Estimated by a model fitted to DFT

| Crystal | Method | Remark | Work of separation [J/m²] |
|---|---|---|---|
| Li(110) in contact with B-terminated ReB2(0001) | ML-estimated r2SCAN+rVV10 | this method has passed no lab check, and failed one on pairs that react | 2.8 |
| I41/amd Mo2N(101) on P63/mmc AlTi4N3(0001) | ML-estimated r2SCAN+rVV10 | - | 4.7 |
| cubic FeCo(110)/hexagonal Nb3S4(10-10) | ML-estimated r2SCAN+rVV10 | - | 2.1 |
| Mo(110) in contact with SnO2(101) | ML-estimated r2SCAN+rVV10 | this method failed a lab check: a work of adhesion's change between two substrates | 3.8 |